Surrogate-model predictions (not calculations)

Calculations on hexagonal ZrNi$_2$Si (space group No. 194) with ML-r²SCAN yield a states at Fermi level with spin-orbit coupling of 0.70 per eV per atom.